Machine-learning estimates, not calculations

surrogate r2SCAN+rVV10 gives I-42d copper indium diselenide (110) on a Fm-3m sodium bromide (100) substrate an interfacial work of separation of 0.21 J/m^2.